Machine-learning estimates (not calculations).

In3BiBa2O8 (space group R3m, rhombohedral) | ML-DFT-r2SCAN | effective LO phonon energy ħω_LO 53.8 meV